Machine-learning estimates, not calculations

surrogate HSE06 predicts that the Cl_C-Li_i complex in 4H-SiC has a binding energy for Cl_C(-1) + Li_i(+1) + e⁻ → Cl_C–Li_i(-1) of 1.49 eV.
ML-estimated HSE06 gives a vacancy left by a missing Zr atom and the Mg-on-Hf substitution on neighbouring sites in Hf0.5Zr0.5O2 in hafnia's polar orthorhombic form, with Hf and Zr in alternate (001) planes a charge-neutral pair binding energy of 1.54 eV.
ML-predicted HSE06 gives a nearest-neighbor pair of a K atom at an interstitial site and an Al atom occupying a Si site in HfSiO4 (space group I41/amd) a binding energy, neutral complex from neutral partners of 6.84 eV.
ML-estimated HSE06 predicts that the Si-on-Al substitution adjacent to one Fe atom in place of a host Al atom in wurtzite AlN has a binding energy (positive if they attract) (Fe_Al(0) + Si_Al(+1) → Fe_Al–Si_Al(+1)) of 0.04 eV.
ML-HSE06 gives a nearest-neighbor pair of an In atom occupying a La site and substitutional Hf on the La sublattice in hexagonal La2O3 (space group P-3m1) a fixed-charge binding energy for Hf_La(0) + In_La(-2) → Hf_La–In_La(-2) of 0.4 eV.
surrogate HSE06 predicts that the Ge_Si substitutional defect and a vacancy left by a missing Si atom side by side in diamond cubic Si (space group Fd-3m) has a binding energy (attraction positive) for Ge_Si(0) + v_Si(+1) → Ge_Si–v_Si(+1) of 0.5 eV.
surrogate hybrid DFT (HSE06) predicts that an interstitial vanadium atom next to Ti substituting for Si in beta-silicon nitride has a binding energy Eb for neutral pair from neutral constituents (energy released on pairing) of 1.69 eV.
estimated HSE06 predicts that a vacancy left by a missing Ga atom and the Na_i defect on neighbouring sites in zinc-blende GaP has a binding energy of the neutral pair of 2.57 eV.